Estimates, from a fitted model

For each compound: ML-estimated band gap [electron volts]; ML-estimated T_m [kelvin]; ML-estimated incompressibility [GPa]; ML-estimated shear modulus [GPa]
HfTa2O7: 3.9, 2300, 170, 97
Eu4GeI4O4: 1.9, 1300, 36, 18.9
Zn0.93Cu0.07O: 3.0, 1900, 140, 43.6
hexagonal Rb0.6Na0.4HgAs (space group P63mc): 0.12, 830, 30, 16.7
SrB3Cu13Br3O17: 2.0, 1200, 67, 30.1
K0.75Rb0.25Bi3Se5: 0.55, 1000, 32, 15.8
Cs2In2F6: 4.6, 920, 38, 16.0
Bi3.8La0.2Ti3O12: 3.6, 1400, 90, 49.9